These calculated values have been blurred a little, so none is exact

| Compound | System | Functional | Remark | Binding energy (positive if they attract) (Si_Hf(+1) + Y_Hf(0) → Si_Hf–Y_Hf(+1)) [eV] |
|---|---|---|---|---|
| monoclinic HfO<sub>2</sub> | silicon–yttrium defect pair (Si<sub>Hf</sub>–Y<sub>Hf</sub>) | approximate HSE06 | the host may rearrange around Si_Hf–Y_Hf(+1) | 0.26 |